Approximate values: calculated results with some random noise added.

The single-vacancy formation energy for V_Cu-mediated Ti_Cu diffusion in fcc copper, according to approximate r2SCAN, is 1.11 eV.
Entry for Hg₀.₁₈₇₅Cd₀.₈₁₂₅S₀.₆₂₅Se₀.₃₇₅/CdSSe (Se fraction 0.9375) (substrate: ZnTe(001)): approximate HSE06+SOC valence band lineup (first layer measured from the second layer) = about -0.06 eV.
What does approximate PBE0 give for the pairing energy (positive if bound) for C_O⁶⁺ + Ti_In⁺ ⇌ (C_O-Ti_In)⁷⁺ of the C-Ti pair (C_O–Ti_In) in bixbyite diindium trioxide (remark: C_O–Ti_In(+7) has rearranged away from the named sites; the host may rearrange around C_O–Ti_In(+7); C_O–Ti_In(+7) may not be converged; C_O(+6) may not be converged)? -1.26 eV.
The pairing energy (positive if bound) for F_O⁺ + F_O⁺ ⇌ (F_O-F_O)²⁺ that approximate HSE06 assigns to the F-F pair (F_O–F_O) in alpha-quartz germanium(IV) oxide is -0.15 eV.
Q: What is the approximate HSE06 metastable triple donor level (3+/2+) below Ec for the F-Sn pair (F_O–Sn_Zn) in wurtzite zinc monoxide (P6₃mc)? A: about 0.1 eV.
